# Output of a DFT surrogate for real and hypothetical materials

a-Al2O3/largely disordered HfIn interface, with 7 interfacial O atoms per nm² by ML-DFT (r2SCAN) (remark: a learned potential made the glass; this method failed a lab check) => effective work function 3.97 eV
a-HfO2/largely disordered Ag3Ru interface by ML-DFT (r2SCAN) (remark: a learned potential made the glass; this method failed a lab check) => effective work function 4.36 eV
a-HfO2/CrTl interface by ML-DFT (r2SCAN) (remark: a learned potential made the glass; this method failed a lab check) => effective work function 3.92 eV
a-Al2O3/CdRh interface by ML-DFT (r2SCAN) (remark: a learned potential made the glass; this method failed a lab check) => effective work function 4.05 eV
a-SiO2/crystalline Hf interface by ML-DFT (r2SCAN) (remark: a learned potential made the glass; this method failed a lab check) => effective work function 3.66 eV
IrSi3 on amorphous SiO2 by ML-DFT (r2SCAN) (remark: a learned potential made the glass; this method failed a lab check) => effective work function 4.26 eV
a-ZrO2/crystalline Ta3NbC4 interface, with 7 interfacial O atoms per nm² by ML-DFT (r2SCAN) (remark: a learned potential made the glass; this method failed a lab check) => effective work function 3.91 eV
crystalline NbTaN2 on amorphous ZrO2 by ML-DFT (r2SCAN) (remark: a learned potential made the glass; this method failed a lab check) => effective work function 3.89 eV
a-HfSiO4/LuTa interface by ML-DFT (r2SCAN) (remark: a learned potential made the glass; this method failed a lab check) => effective work function 3.74 eV
a-ZrO2/Ir3Rh interface by ML-DFT (r2SCAN) (remark: a learned potential made the glass; this method failed a lab check) => effective work function 4.81 eV
a-HfO2/Y3Mo interface by ML-DFT (r2SCAN) (remark: a learned potential made the glass; this method failed a lab check) => effective work function 3.28 eV
a-HfO2/crystalline Nb3TaC4 interface, with 2 interfacial O atoms per nm² by ML-DFT (r2SCAN) (remark: a learned potential made the glass; this method failed a lab check) => effective work function 4.87 eV
a-HfSiO4/crystalline Ti interface by ML-DFT (r2SCAN) (remark: a learned potential made the glass; this method failed a lab check) => effective work function 3.92 eV
a-ZrO2/crystalline Ir3TaC4 interface by ML-DFT (r2SCAN) (remark: a learned potential made the glass; this method failed a lab check) => effective work function 4.35 eV
crystalline Pd3Ta on amorphous ZrO2 by ML-DFT (r2SCAN) (remark: a learned potential made the glass; this method failed a lab check) => effective work function 4.20 eV
a-HfO2/crystalline MgPd interface by ML-DFT (r2SCAN) (remark: a learned potential made the glass; this method failed a lab check) => effective work function 3.88 eV
a-ZrO2/crystalline Co3NbN4 interface, with 4.5 interfacial O atoms per nm² by ML-DFT (r2SCAN) (remark: a learned potential made the glass; this method failed a lab check) => effective work function 4.82 eV
a-HfO2/crystalline Hf3Co interface by ML-DFT (r2SCAN) (remark: a learned potential made the glass; this method failed a lab check) => effective work function 3.56 eV
a-ZrO2/Pt3Cu interface, with 7 interfacial O atoms per nm² by ML-DFT (r2SCAN) (remark: a learned potential made the glass; this method failed a lab check) => effective work function 6.08 eV
a-Al2O3/Ta3Os interface, with 7 interfacial O atoms per nm² by ML-DFT (r2SCAN) (remark: a learned potential made the glass; this method failed a lab check) => effective work function 4.31 eV
a-HfSiO4/MoV interface, with 2 interfacial O atoms per nm² by ML-DFT (r2SCAN) (remark: a learned potential made the glass; this method failed a lab check) => effective work function 4.25 eV
Ta3Pt on amorphous ZrO2 by ML-DFT (r2SCAN) (remark: a learned potential made the glass; this method failed a lab check) => effective work function 3.97 eV
a-SiO2/Pt3Mg interface by ML-DFT (r2SCAN) (remark: a learned potential made the glass; this method failed a lab check) => effective work function 4.11 eV
TaZr on amorphous Al2O3 by ML-DFT (r2SCAN) (remark: a learned potential made the glass; this method failed a lab check) => effective work function 3.71 eV
Bi3Nb on amorphous Al2O3 by ML-DFT (r2SCAN) (remark: a learned potential made the glass; this method failed a lab check) => effective work function 4.39 eV
a-ZrO2/LuTa interface by ML-DFT (r2SCAN) (remark: a learned potential made the glass; this method failed a lab check) => effective work function 3.58 eV
a-HfO2/crystalline Fe3Hf interface by ML-DFT (r2SCAN) (remark: a learned potential made the glass; this method failed a lab check) => effective work function 3.85 eV
a-Al2O3/largely disordered Be3Pt interface by ML-DFT (r2SCAN) (remark: a learned potential made the glass; this method failed a lab check) => effective work function 4.16 eV
crystalline MoPd on amorphous ZrO2 by ML-DFT (r2SCAN) (remark: a learned potential made the glass; this method failed a lab check) => effective work function 4.26 eV
crystalline Ti3AlN4 on amorphous ZrO2 with 2 O/nm² between them by ML-DFT (r2SCAN) (remark: a learned potential made the glass; this method failed a lab check) => effective work function 3.93 eV
a-ZrO2/largely disordered Hf3Ru interface by ML-DFT (r2SCAN) (remark: a learned potential made the glass; this method failed a lab check) => effective work function 3.61 eV
a-SiO2/crystalline Hf3GaN4 interface by ML-DFT (r2SCAN) (remark: a learned potential made the glass; this method failed a lab check) => effective work function 4.52 eV